Approximate values from a learned model.

YZrZnGa in F4̄3m by ML-r2SCAN -> ω_p 2.63 eV
La₂Zr₂UO₁₀ in R3̄m by ML-HSE06 -> predicted electronic band gap 3.39 eV
Li₂SnMoO₆ in R3 by ML-r²SCAN+U -> modulus of rigidity 68 GPa
Cr₃AgGe₃As₃O₄ in P3̄m1 by ML-r2SCAN -> incompressibility 74 GPa
La₃Sm₃In₈Ir₂Rh₂ in C2/m by ML-r2SCAN -> room-temperature resistivity 83 μΩ cm
ThZr₂Te₆ in P1̄, (001) surface by ML-r2SCAN -> valence band maximum below the vacuum level 5.36 eV
ZnRh2Se4 in Fd-3m, Ho on Rh's site, in the growth that favours it most by ML-r²SCAN with HSE06 band edges (remark: further charges may be stable) -> midgap formation energy 1.32 eV
MgCr₄S₈ in F4̄3m, single Mg ↔ S site swap, charge: 0 by ML-r²SCAN+rVV10 -> close anti-site pair energy 3.02 eV
CrMn4Co3 in P4/mmm by ML-r2SCAN -> ω_p 3.23 eV
P4/mmm NbIr(100)/I4̄2d AgInS₂(110) stack by ML-r²SCAN+rVV10 with HSE06 band edges (remark: this method failed a lab check) -> n-SBH 0.03 eV
KAsF₆ in R3̄m, C incorporated on the As sublattice by ML-HSE06 (remark: further charges may be stable) -> acceptor ionization energy (0/-) 2.92 eV
In₀.₉₃₇₅Ga₀.₀₆₂₅As₀.₉₃₇₅Sb₀.₀₆₂₅/InP₀.₆₂₅Sb₀.₃₇₅ heterojunction, pseudomorphic on GaSb(001) by ML-HSE06+SOC (remark: this method failed a lab check) -> CBO (InP₀.₆₂₅Sb₀.₃₇₅ − In₀.₉₃₇₅Ga₀.₀₆₂₅As₀.₉₃₇₅Sb₀.₀₆₂₅) 0.44 eV